formula  symmetry  case  theory  remark  result
OsSn16Zr6SbO48  P-31m, no. 162  -  ML-r²SCAN  -  predicted band gap 0.72 eV
Fe2MgY  R3m, no. 160  -  ML-r²SCAN  -  electron-phonon resistivity at 300 K 49 μΩ-cm
largely disordered HfRu gate on a-ZrO2  -  -  ML-r²SCAN  a learned potential made the glass; this method failed a lab check  effective metal work function 3.71 eV
Ga (010)/single-layer phosphorene contact  -  -  ML-r²SCAN+rVV10  -  unrelaxed work of separation W_sep 1.14 J m-2
Rh2Si/c-BN (110) metal-semiconductor junction  -  -  ML-r²SCAN  -  interface energy 3.85 J m-2
SnLa3Te2  P-3m1, no. 164  -  ML-r²SCAN  -  predicted band gap 0.00 eV
Rh12Ga5Nb2Mg5  Cmmm, no. 65  -  ML-r²SCAN  -  predicted band gap 0.00 eV
Fd-3m YNi2 (111) contact on R-3c TeO3 (11-20)  -  -  ML-r²SCAN+rVV10 with HSE06 band edges  this method failed a lab check  Schottky barrier to the conduction band -0.28 eV
Ti5Ni2C5Sb  P4/nmm  -  ML-GGA-PBEsol  -  predicted band gap 0.00 eV
Y4MnGaAl2  Pmmm  -  ML-r²SCAN  -  rigidity modulus 37.1 GPa
P-43m Cu3NbS4 (100)/Pnma MoO3 (100)  -  -  ML-r²SCAN+rVV10  this method failed a lab check  W_sep 0.53 J m-2
NiSb/Si (110) metal-semiconductor junction  -  -  ML-r²SCAN with HSE06 band edges  this method failed a lab check  Schottky barrier to the conduction band 0.57 eV
IrRh6RuV  Fmm2, no. 42  -  ML-r²SCAN  -  ΔE_f -0.17 eV per atom
R-3m BaTiF6(01-12) on Im-3m Nb(111), fit 4  -  -  ML-r²SCAN+rVV10  this method failed a lab check  W_sep 1.04 J m-2
V6BiGdS18  P1, no. 1  -  ML-HSE  -  predicted band gap 1.23 eV
andalusite (Al2SiO5)  -  Mn_Al  ML-HSE  further charges may be stable  trap level E_t − E_v (0/+) 1.47 eV
ErBi/Si (001) metal-semiconductor junction  -  -  ML-r²SCAN with HSE06 band edges  this method failed a lab check; 4f levels left out  Schottky barrier to the conduction band 0.27 eV
Co3Pt7ZrCa2  I-4m2, no. 119  -  ML-r²SCAN  -  plasma energy ħω_p 3.00 eV
Ac2DyO6  P-3m1, no. 164  (01-13)-oriented surface  ML-r²SCAN+rVV10  -  work function Φ 5.52 eV
W2SmRbO8  Pmc21, no. 26  -  ML-r²SCAN  4f levels left out  predicted band gap 3.71 eV
CSe  Pmma, no. 51  -  ML-r²SCAN  -  ion-clamped dielectric constant (r²SCAN) 5.12
largely disordered RuSc on amorphous HfO2  -  -  ML-r²SCAN  a learned potential made the glass  unrelaxed work of separation 4.42 J m-2
Hf0.46La0.34Ti0.2O1.83 glass  -  -  ML-r²SCAN with HSE06's shift  a learned potential made the glass; this method failed a lab check  predicted E_g (Tauc) 4.56 eV
LiGe2Te3  C2/m, no. 12  -  ML-r²SCAN and r²SCAN+rVV10  -  optical dielectric constant 14.5
Fe2Ga10Cd3Te10Se10  P-1, no. 2  (010)-oriented surface, from the bulk band edges  ML-HSE  -  ionisation energy 5.74 eV
C10H17N3O5  P-1  -  ML-r²SCAN+rVV10  -  conduction-band effective mass 9.0 mₑ
MgCu2GeSeS3  Cm, no. 8  (010)-oriented surface  ML-r²SCAN  -  energy of adsorption of OH (r²SCAN meta-GGA) 0.04 eV
Cs2AuCl  Cmcm  -  ML-HSE  -  optical dielectric constant 4.38
Zr15SiO32  P1, no. 1  (10-1)-oriented surface  ML-r²SCAN+rVV10  -  E_surf 1.55 J m-2
amorphous In2O3–Al2O3–GeO2 (62.1 mol% In2O3, 32 mol% Al2O3, 5.8 mol% GeO2)  -  -  ML-r²SCAN+rVV10  a learned potential made the glass  per-atom formation energy -2.24 eV per atom
amorphous SiO2/HfO2 with a mixed-oxide dipole layer (75% Y, 25% In)  -  -  ML-r²SCAN  a learned potential made the glass; this method failed a lab check; the HfO2 is largely crystalline  threshold voltage shift ΔV_th -0.330 V
ordered Cd₀.₂Zn₀.₈Se  I-4m2  uranium-for-zinc substitution  ML-DD-RSH-CAM  further charges may be stable  trap level E_t − E_v (0/+) 2.28 eV